Machine-learning estimates, not calculations

Formula	Space group	System	Functional	Remark	Result
4H-SiC	P63mc	substitutional Bi on the Si sublattice next to C on the Si site	ML-predicted HSE06	-	complex binding energy, Bi_Si(-1) + C_Si(0) → Bi_Si–C_Si(-1) 0.53 eV
wurtzite AlN	-	C_N-La_Al complex	estimated HSE06	-	fixed-charge binding energy for C_N(+1) + La_Al(+2) → C_N–La_Al(+3) 1.84 eV
alpha-GaN	-	Hf on the Ga sublattice next to the C-on-Ga substitution	ML-HSE06	shallow levels aren't counted	energy of the +1/0 transition above the valence band top 3.02 eV
baddeleyite-type HfO2	-	complex of As in place of one O atom and a N interstitial	ML-predicted HSE06	-	binding energy of the 0 complex 1.73 eV